Estimated by a model fitted to DFT

crystal & system & theory & result \\
\hline
β-Ga2O3 & extra F atom between lattice sites directly beside Ni on the Ga sublattice & estimated HSE06 & pair binding energy (Ni_Ga(0) + F_i(0) → Ni_Ga–F_i(0)) 0.73 eV \\
monoclinic HfO2 & copper interstitial paired with a hydrogen atom at an interstitial site & ML-predicted HSE06 & binding energy (positive if they attract) (between neutral defects) 3.17 eV \\